At the ML-HSE06 with spin–orbit coupling level, the interface of In0.5625Ga0.4375As0.125P0.875 with InxAl1−xP (x = 0.25), (001) orientation, at the in-plane lattice constant of GaAs (remark: this method failed a lab check) shows a conduction band discontinuity ΔE_c (positive if higher in In0.25Al0.75P) of -0.09 eV.
At the ML-HSE06 with spin–orbit coupling level, the interface of In0.625Ga0.375As0.25P0.75 with In0.625Ga0.375As0.4375P0.5625, (001) orientation, at the in-plane lattice constant of InP (remark: this method failed a lab check) shows a conduction band discontinuity ΔE_c (positive if higher in In0.625Ga0.375As0.4375P0.5625) of -0.09 eV.
At the ML-HSE06 with spin–orbit coupling level, the interface of GaAs1−xPx (x = 0.1875) with Ge, (001) orientation, at the in-plane lattice constant of GaAs (remark: this method failed a lab check) shows a conduction band discontinuity ΔE_c (positive if higher in Ge) of -0.10 eV.
According to ML-HSE06 with spin–orbit coupling, the interface of HgxMg1−xTe (x = 0.625) with CdTe, (110) orientation, at the in-plane lattice constant of InP (remark: this method failed a lab check) has a conduction band discontinuity ΔE_c (positive if higher in CdTe) of 0.30 eV.
At the ML-HSE06 with spin–orbit coupling level, Zn0.875Mg0.125S/In0.4375Al0.5625As on InP(001) (remark: this method failed a lab check) shows a conduction band discontinuity ΔE_c (positive if higher in In0.4375Al0.5625As) of 0.05 eV.
At the ML-HSE06 with spin–orbit coupling level, ZnSe0.375Te0.625/In0.25Al0.75P on GaSb(001) (remark: this method failed a lab check) shows a conduction band discontinuity ΔE_c (positive if higher in In0.25Al0.75P) of -0.38 eV.
At the ML-HSE06 with spin–orbit coupling level, the interface of InxGa1−xSb (x = 0.625) with InP1−xSbx (x = 0.875), (001) orientation, at the in-plane lattice constant of GaSb (remark: this method failed a lab check) shows a conduction band discontinuity ΔE_c (positive if higher in InP0.125Sb0.875) of -0.12 eV.
According to ML-HSE06 with spin–orbit coupling, the interface of In0.25Al0.75As0.5625P0.4375 with InxAl1−xAs (x = 0.25), (001) orientation, at the in-plane lattice constant of Ge (remark: this method failed a lab check) has a conduction band discontinuity ΔE_c (positive if higher in In0.25Al0.75As) of 0.11 eV.
According to ML-HSE06 with spin–orbit coupling, the interface of InP with AlxGa1−xSb (x = 0.125), (001) orientation, at the in-plane lattice constant of ZnTe (remark: this method failed a lab check) has a conduction band discontinuity ΔE_c (positive if higher in Al0.125Ga0.875Sb) of 0.57 eV.
At the ML-HSE06 with spin–orbit coupling level, the interface of GaAs with HgxMg1−xSe (x = 0.4375), (001) orientation, at the in-plane lattice constant of Zn0.625Cd0.375Se (remark: this method failed a lab check) shows a conduction band discontinuity ΔE_c (positive if higher in Hg0.4375Mg0.5625Se) of -0.32 eV.
According to ML-HSE06 with spin–orbit coupling, In0.125Ga0.875As0.125Sb0.875/In0.875Al0.125As on GaAs(110) (remark: this method failed a lab check) has a conduction band discontinuity ΔE_c (positive if higher in In0.875Al0.125As) of -0.27 eV.
According to ML-HSE06 with spin–orbit coupling, the interface of ZnxMg1−xS (x = 0.1875) with Si1−xGex (x = 0.28125), (110) orientation, at the in-plane lattice constant of GaAs (remark: this method failed a lab check) has a conduction band discontinuity ΔE_c (positive if higher in Si0.71875Ge0.28125) of -0.48 eV.
At the ML-HSE06 with spin–orbit coupling level, the interface of In0.4375Ga0.5625As0.0625P0.9375 with GaAs1−xSbx (x = 0.125), (001) orientation, at the in-plane lattice constant of AlAs0.4375P0.5625 (remark: this method failed a lab check) shows a conduction band discontinuity ΔE_c (positive if higher in GaAs0.875Sb0.125) of -0.15 eV.
According to ML-HSE06 with spin–orbit coupling, the interface of In0.3125Al0.3125Ga0.375As0.75Sb0.25 with InAs, (110) orientation, at the in-plane lattice constant of InAs (remark: this method failed a lab check) has a conduction band discontinuity ΔE_c (positive if higher in InAs) of -0.38 eV.
According to ML-HSE06 with spin–orbit coupling, the interface of Al0.0625Ga0.9375As0.8125Sb0.1875 with In0.375Al0.1875Ga0.4375As, (001) orientation, at the in-plane lattice constant of GaAs (remark: this method failed a lab check) has a conduction band discontinuity ΔE_c (positive if higher in In0.375Al0.1875Ga0.4375As) of -0.17 eV.
At the ML-HSE06 with spin–orbit coupling level, the interface of InxGa1−xAs (x = 0.5) with InxGa1−xP (x = 0.875), (110) orientation, at the in-plane lattice constant of GaAs (remark: this method failed a lab check) shows a conduction band discontinuity ΔE_c (positive if higher in In0.875Ga0.125P) of 0.23 eV.
According to ML-HSE06 with spin–orbit coupling, the interface of AlxGa1−xAs (x = 0.375) with InxAl1−xP (x = 0.1875), (110) orientation, at the in-plane lattice constant of GaAs (remark: this method failed a lab check) has a conduction band discontinuity ΔE_c (positive if higher in In0.1875Al0.8125P) of -0.34 eV.
At the ML-HSE06 with spin–orbit coupling level, the interface of CdSe1−xTex (x = 0.6875) with In0.75Al0.25As0.75Sb0.25, (001) orientation, at the in-plane lattice constant of GaSb (remark: this method failed a lab check) shows a conduction band discontinuity ΔE_c (positive if higher in In0.75Al0.25As0.75Sb0.25) of -0.29 eV.
According to ML-HSE06 with spin–orbit coupling, the interface of InxGa1−xP (x = 0.4375) with In0.3125Al0.5625Ga0.125P, (001) orientation, at the in-plane lattice constant of GaAs (remark: this method failed a lab check) has a conduction band discontinuity ΔE_c (positive if higher in In0.3125Al0.5625Ga0.125P) of -0.15 eV.
At the ML-HSE06 with spin–orbit coupling level, the interface of Si0.8125Ge0.15625Sn0.03125 with GaAs, (110) orientation, at the in-plane lattice constant of GaAs (remark: this method failed a lab check) shows a conduction band discontinuity ΔE_c (positive if higher in GaAs) of 0.30 eV.
At the ML-HSE06 with spin–orbit coupling level, Al0.25Ga0.75As/In0.4375Al0.0625Ga0.5P on GaAs(001) (remark: this method failed a lab check) shows a conduction band discontinuity ΔE_c (positive if higher in In0.4375Al0.0625Ga0.5P) of 0.06 eV.
According to ML-HSE06 with spin–orbit coupling, the interface of Si1−xGex (x = 0.90625) with GaAs1−xSbx (x = 0.125), (001) orientation, at the in-plane lattice constant of In0.375Al0.625As (remark: this method failed a lab check) has a conduction band discontinuity ΔE_c (positive if higher in GaAs0.875Sb0.125) of 0.02 eV.
At the ML-HSE06 with spin–orbit coupling level, the interface of ZnxCd1−xSe (x = 0.375) with In0.4375Al0.5625As0.375P0.625, (001) orientation, at the in-plane lattice constant of In0.5Al0.5As (remark: this method failed a lab check) shows a conduction band discontinuity ΔE_c (positive if higher in In0.4375Al0.5625As0.375P0.625) of 0.62 eV.
At the ML-HSE06 with spin–orbit coupling level, GaAs0.125Sb0.875/In0.75Ga0.25P on Si0.03125Ge0.84375Sn0.125(001) (remark: this method failed a lab check) shows a conduction band discontinuity ΔE_c (positive if higher in In0.75Ga0.25P) of -0.39 eV.